According to ML-r2SCAN+rVV10, amorphous Zr35Si24Sb21Ti20 oxide (remark: a learned potential made the glass) has a Young's modulus E of 96 GPa.

According to ML-r2SCAN+rVV10, C5H6N2O2S in P-1 has an E_form of -0.27 eV per atom.

At the ML-r²SCAN level, a (011)-oriented surface of orthorhombic As2RbRhZn in No. 66 shows a WF of 3.69 eV.

At the ML-r2SCAN+rVV10 level, amorphous Zr62Nb38 oxide (remark: a learned potential made the glass) shows a Young's modulus E of 114 GPa.

According to ML-r2SCAN+rVV10, the CoAl(110)/Si-ended V3Si(111) interface (remark: this method failed a lab check) has a separation work of 3.67 J m⁻².

According to ML-r²SCAN, Co in Pt at 700 K has a ΔG_seg (bulk → GB) of 0.05 eV.

According to an ML model of a learned potential, amorphous Ga0.69Al0.31O1.128N0.248 has a density of 3.95 g/cm³.

According to ML-r²SCAN, a (42-1)-oriented surface of monoclinic N4Sc3Zr3 in No. 12 has an E_surf of 1.56 J m⁻².